Estimates for ideal, clean interfaces

{"formula": "BaHBr(001) on MgTe(10-10)", "xc": "ML-estimated r2SCAN+rVV10", "interfacial work of separation [J/m^2]": 0.25}
{"formula": "V(110) deposited on rutile-structured GeO2(101)", "xc": "ML-estimated r2SCAN+rVV10", "remark": "this method failed a lab check: a work of adhesion's change between two substrates", "interfacial work of separation [J/m^2]": 5.23}
{"formula": "HfGe2(010) on PrOI(001)", "xc": "ML-estimated r2SCAN+rVV10", "remark": "this method failed a lab check: work of separation", "interfacial work of separation [J/m^2]": 0.32}
{"formula": "GeS(001) on KAgO(110)", "xc": "ML-estimated r2SCAN+rVV10", "interfacial work of separation [J/m^2]": 0.36}
{"formula": "Sc5Ge3(10-10) on Ba3P4(010)", "xc": "ML-estimated r2SCAN+rVV10", "remark": "this method failed a lab check: work of separation", "interfacial work of separation [J/m^2]": 1.52}
{"formula": "Cd(0001) deposited on PtCoO2(11−20)", "xc": "ML-estimated r2SCAN+rVV10", "remark": "this method has passed no lab check, and failed one on pairs that react", "interfacial work of separation [J/m^2]": 1.79}
{"formula": "Ta2Ni(110) on BAs(110)", "xc": "ML-estimated r2SCAN+rVV10", "remark": "this method failed a lab check: work of separation", "interfacial work of separation [J/m^2]": 3.66}
{"formula": "PtCoO2(0001) on AgYTe2(101)", "xc": "ML-estimated r2SCAN+rVV10", "remark": "this method failed a lab check: work of separation", "interfacial work of separation [J/m^2]": 3.12}
{"formula": "ScPd3(110) on Ag2F(10-10)", "xc": "ML-estimated r2SCAN+rVV10", "interfacial work of separation [J/m^2]": 2.94}
{"formula": "MgCu2(100) on Nb5Se4(110)", "xc": "ML-estimated r2SCAN+rVV10", "interfacial work of separation [J/m^2]": 1.44}
{"formula": "Pt3Sn(111) on NbN(001) (rock salt structure)", "xc": "ML-estimated r2SCAN+rVV10", "remark": "this method has passed no lab check, and failed one on pairs that react", "interfacial work of separation [J/m^2]": 2.41}
{"formula": "Ag2SeO4(111) on CrSBr(001)", "xc": "ML-estimated r2SCAN+rVV10", "interfacial work of separation [J/m^2]": 0.3}
{"formula": "RhTe(10-10) on Y2BiO2(103)", "xc": "ML-estimated r2SCAN+rVV10", "interfacial work of separation [J/m^2]": 0.69}
{"formula": "Pb(111) deposited on Ca-ended CaTiO3(010)", "xc": "ML-estimated r2SCAN+rVV10", "remark": "this method failed a lab check: a work of adhesion's change between two substrates", "interfacial work of separation [J/m^2]": 0.45}
{"formula": "NiSi2(110) on YB12(111)", "xc": "ML-estimated r2SCAN+rVV10", "interfacial work of separation [J/m^2]": 3.04}
{"formula": "La(111) deposited on ReB2(10−10)", "xc": "ML-estimated r2SCAN+rVV10", "remark": "this method has passed no lab check, and failed one on pairs that react", "interfacial work of separation [J/m^2]": 3.54}
{"formula": "V3Si(100) on ZrS(001)", "xc": "ML-estimated r2SCAN+rVV10", "interfacial work of separation [J/m^2]": 1.9}
{"formula": "Ti3Al(20-21) on Na(110)", "xc": "ML-estimated r2SCAN+rVV10", "interfacial work of separation [J/m^2]": 1.19}
{"formula": "Tl(0001) deposited on corundum-structured Ga2O3(11−20)", "xc": "ML-estimated r2SCAN+rVV10", "remark": "this method failed a lab check: a work of adhesion's change between two substrates", "interfacial work of separation [J/m^2]": 0.67}
{"formula": "Zr5Te4(100) on NaCl(110)", "xc": "ML-estimated r2SCAN+rVV10", "remark": "this method failed a lab check: work of separation", "interfacial work of separation [J/m^2]": 0.53}
{"formula": "Nb3Pt(110) on Cu(110)", "xc": "ML-estimated r2SCAN+rVV10", "interfacial work of separation [J/m^2]": 4.44}
{"formula": "CoSn2(100) on BaPdS2(110)", "xc": "ML-estimated r2SCAN+rVV10", "remark": "this method failed a lab check: work of separation", "interfacial work of separation [J/m^2]": 0.74}
{"formula": "Pm-3m ScRh3(100) on R-3m PtCoO2(0001)", "xc": "ML-estimated r2SCAN+rVV10", "interfacial work of separation [J/m^2]": 5.83}
{"formula": "TiH2(101) on Ta3AlC2(0001)", "xc": "ML-estimated r2SCAN+rVV10", "interfacial work of separation [J/m^2]": 4.29}
{"formula": "Fd-3m TiW(111) [bcc (111)] on Fm-3m HoS(100)", "xc": "ML-estimated r2SCAN+rVV10", "interfacial work of separation [J/m^2]": 2.35}
{"formula": "BaPd(010) on CuAu(110)", "xc": "ML-estimated r2SCAN+rVV10", "interfacial work of separation [J/m^2]": 1.57}
{"formula": "ZrAl3(001) on GaAs(100)", "xc": "ML-estimated r2SCAN+rVV10", "remark": "this method failed a lab check: work of separation", "interfacial work of separation [J/m^2]": 1.94}
{"formula": "P-3m1 NiTe2(0001) on R-3m KErTe2(10-11)", "xc": "ML-estimated r2SCAN+rVV10", "remark": "this method failed a lab check: work of separation", "interfacial work of separation [J/m^2]": 0.28}
{"formula": "ZnSiAs2(100) on CaZrO3(010)", "xc": "ML-estimated r2SCAN+rVV10", "interfacial work of separation [J/m^2]": 0.71}
{"formula": "P4/mmm CuAu(110) on P4/nmm AgLaOS(001)", "xc": "ML-estimated r2SCAN+rVV10", "remark": "this method failed a lab check: work of separation", "interfacial work of separation [J/m^2]": 1.66}
{"formula": "TbHg(100) on MgGeP2(001)", "xc": "ML-estimated r2SCAN+rVV10", "remark": "this method failed a lab check: work of separation", "interfacial work of separation [J/m^2]": 2.94}
{"formula": "Fd-3m HfMo2(110) on Fd-3m LaRu2(100)", "xc": "ML-estimated r2SCAN+rVV10", "interfacial work of separation [J/m^2]": 4.27}